Values estimated by a neural network (not calculations).

ML-r2SCAN run on CeNbO4 (I41/amd) finished: hole mass = 21.9 m_e
ML-r²SCAN+rVV10 run on In0.56Ga0.27Si0.11Ta0.06O1.615 glass (remark: a learned potential made the glass) finished: Young's modulus = 103 GPa
ML-r²SCAN with hybrid band edges run on Nb0.5Sc0.5O1.22N0.52/GaN insulator-semiconductor interface (remark: a learned potential made the glass; this method failed a lab check) finished: electron barrier = 0.44 eV
ML-r2SCAN run on Zr3MnCo2Cu9 (C2/m) finished: predicted band gap = 0.00 eV
ML-r2SCAN run on Sn2TaSe2 (P63/mmc), Sn and Se on each other's sites, charge: 0 finished: energy to exchange two nearby atoms = 2.25 eV
ML-r²SCAN+U run on PdCoS2 (R-3m), Co and Pd on each other's sites, charge: 0 finished: energy to exchange two nearby atoms = 1.40 eV
ML-r²SCAN+rVV10 run on PdAs2 (110)/CaCN2 (01-12) interface (remark: this method failed a lab check) finished: work of separation = 0.52 J/m²
ML-r2SCAN run on TmPO4 (I41/amd) finished: mean lattice thermal conductivity with one isotope of each element at 300 K by the Boltzmann equation in r2SCAN = 16.8 W/(m K)